Surrogate-model predictions

estimated r2SCAN+rVV10 run on Pm-3m Ba3SnO(110) on Fm-3m ScB12(110) finished: work of separation W_sep = 1.88 J/m2
estimated r2SCAN+rVV10 run on I4/mmm Ca4As2O(001) on Pnnm OsAs2(101) finished: work of separation W_sep = 1.23 J/m2
estimated r2SCAN+rVV10 run on NbSi2(0001)–Cr(110) interface (remark: this method has passed no lab check, and failed one on pairs that react) finished: work of separation W_sep = 4.41 J/m2
estimated r2SCAN+rVV10 run on V(100) on Ir(100) finished: work of separation W_sep = 6.23 J/m2
estimated r2SCAN+rVV10 run on Pm-3m TaIr3(100) on P-4m2 InGaP2(112) [zincblende (110)] (remark: this method failed a lab check: work of separation) finished: work of separation W_sep = 3.73 J/m2
estimated r2SCAN+rVV10 run on YbIn(110) on Ir(100) finished: work of separation W_sep = 4.26 J/m2
estimated r2SCAN+rVV10 run on polar orthorhombic hafnia-structured HfO2(210)–Sr(001) interface (remark: this method failed a lab check: a work of adhesion's change between two substrates) finished: work of separation W_sep = 1.39 J/m2
estimated r2SCAN+rVV10 run on Zr3Al3C5(0001) on RbLuO2(10-14) (remark: this method failed a lab check: work of separation) finished: work of separation W_sep = 0.87 J/m2
estimated r2SCAN+rVV10 run on I4/mcm CoSn2(110) on Pnma BaCO3(001) (remark: this method failed a lab check: work of separation) finished: work of separation W_sep = 0.43 J/m2
estimated r2SCAN+rVV10 run on P6/mmm ThNi2(0001) on P6/mmm BaAg5(0001) finished: work of separation W_sep = 2.45 J/m2
estimated r2SCAN+rVV10 run on hexagonal NbN(10-10) on NbPd3(112) finished: work of separation W_sep = 2.44 J/m2
estimated r2SCAN+rVV10 run on CoB(110) on NdTe(100) finished: work of separation W_sep = 2.32 J/m2
estimated r2SCAN+rVV10 run on Po(100) on SrO(100) (remark: this method failed a lab check: work of separation) finished: work of separation W_sep = 0.55 J/m2
estimated r2SCAN+rVV10 run on Mg2GeO4(111) on MgAl2O4(111) finished: work of separation W_sep = 4.73 J/m2
estimated r2SCAN+rVV10 run on YPd3(111) on Ti3InN(110) finished: work of separation W_sep = 3.47 J/m2
estimated r2SCAN+rVV10 run on Ir(111) on YPtSb(110) (remark: this method failed a lab check: work of separation) finished: work of separation W_sep = 3.2 J/m2